# Output of a DFT surrogate for known or invented materials

We ran ML-r²SCAN on triclinic CuPd6P4 (space group P1) and found that its plasma frequency is 3.0 eV.

When rhombohedral CaDyZn17 (space group R3m) is calculated with ML-r²SCAN, the plasma frequency is 4.3 eV.

When hexagonal Y2TiMn2Ge9 (space group P63/mmc) is calculated with ML-r²SCAN, the plasma frequency is 2.1 eV.

When Ag3InS4 (space group I-42m) is calculated with ML-r²SCAN, the plasma frequency is 2.9 eV.

We ran ML-r²SCAN on rhombohedral V2NiMo14PdAu6 (space group R-3m) and found that its plasma frequency is 3.3 eV.

When orthorhombic TiCoDy (space group Cmcm) is calculated with ML-r²SCAN, the plasma frequency is 2.9 eV.

We ran ML-r²SCAN on trigonal Si3GeMoRh (space group P321) and found that its plasma frequency is 2.5 eV.

When rhombohedral YCu3 (space group R-3m) is calculated with ML-r²SCAN, the plasma frequency is 4.1 eV.